- CsLi$_{3}$Hg$_{4}$As$_{4}$O$_{16}$ [P$\bar{4}$2$_{1}$m]: ML-HSE06 electronic contribution to the dielectric constant 3.19
- TbVO$_{4}$ [P2$_{1}$/c]: ML-r²SCAN optical dielectric constant calculated with r2SCAN 4.19
- Y$_{3}$BiO$_{6}$ [P$\bar{1}$]: ML-r²SCAN electronic contribution to the dielectric constant 4.22
- LiMgInTeO$_{6}$ [R3]: ML-HSE06 electronic contribution to the dielectric constant 3.49
- Zn$_{2}$Cd$_{4}$Se$_{5}$S [P1]: ML-r²SCAN optical dielectric constant calculated with r2SCAN 6.32
- Cd5CuO6 [C2/m]: ML-r2SCAN and HSE06 electronic contribution to the dielectric constant 5.10
- Mg$_{2}$SbN$_{3}$ [Cmc2$_{1}$]: ML-HSE06 electronic contribution to the dielectric constant 4.71
- Ca3Ga2C4O14 [C2]: ML-HSE06 electronic contribution to the dielectric constant 2.76
- Rb2YUTe4 [P2/m]: ML-r²SCAN optical dielectric constant calculated with r2SCAN 6.40
- MnRh$_{2}$Se$_{4}$ [I4$_{1}$22]: ML-r²SCAN optical dielectric constant calculated with r2SCAN 15.5
- MgCr$_{4}$PbO$_{8}$ [P6$_{3}$]: ML-r²SCAN electronic contribution to the dielectric constant 5.43
- KAg(SO$_{4}$)$_{2}$ [P$\bar{1}$]: ML-HSE06, on the structure from r2SCAN ε$_{∞}$ (HSE06) 3.44
- SrAl$_{2}$ThO$_{6}$ [Cmcm]: ML-HSE06 electronic contribution to the dielectric constant 3.84
- Bi$_{24}$O$_{37}$ [P1]: ML-HSE06 electronic contribution to the dielectric constant 5.33
- Y3Bi2Ga3O12 [P1]: ML-r²SCAN optical dielectric constant calculated with r2SCAN 4.67
- Sr2Ge2SbRhO11 [Pm]: ML-r2SCANh electronic contribution to the dielectric constant 4.58
- Cu16Mo8O31S [P1]: ML-HSE06 electronic contribution to the dielectric constant 4.82
- Ag$_{3}$AsF$_{12}$ [P$\bar{1}$]: ML-HSE06 electronic contribution to the dielectric constant 3.60
- Ca2GeB2O7 [P-421m]: ML-HSE06 electronic contribution to the dielectric constant 3.03
- Ra3LaCl9 [C2]: ML-r²SCAN optical dielectric constant calculated with r2SCAN 3.06
- NaCrO2 [I41/amd]: ML-HSE06 electronic contribution to the dielectric constant 3.94
- GdIn(PO4)2 [I-4m2]: ML-HSE06 electronic contribution to the dielectric constant 3.12
- NaMn4Be6V2O15 [P-1]: ML-HSE06 electronic contribution to the dielectric constant 3.83
- HgZn$_{4}$Se$_{4}$S [Imm2]: ML-r²SCAN optical dielectric constant calculated with r2SCAN 6.92
- C$_{10}$H$_{22}$Br$_{2}$N$_{4}$O$_{2}$ [Pccn]: ML-HSE06 electronic contribution to the dielectric constant 2.56
- DyScTeO$_{6}$ [P$\bar{3}$1c]: ML-r²SCAN electronic contribution to the dielectric constant 3.79
- Ag$_{6}$Ge$_{3}$Mo$_{4}$W$_{2}$S$_{18}$ [C2/m]: ML-r2SCAN and HSE06 electronic contribution to the dielectric constant 8.7
- Ba2SrCrN4 [Pmmn]: ML-r²SCAN electronic contribution to the dielectric constant 5.99
- Ag$_{2}$LuF$_{5}$ [Immm]: ML-HSE06 electronic contribution to the dielectric constant 2.56
- La6Sb6Pd2PtO24 [P21]: ML-HSE06 electronic contribution to the dielectric constant 4.56
- Bi(HSO$_{3}$)(SO$_{3}$) [C2/c]: ML-HSE06 electronic contribution to the dielectric constant 3.28
- HgBe$_{5}$I$_{12}$ [C2]: ML-r²SCAN optical dielectric constant calculated with r2SCAN 3.68